Learned estimates of DFT results for possibly hypothetical materials (not calculations):

Cd4Si4Sr3 (space group #71) | ML-r²SCAN | rigidity modulus: 38 GPa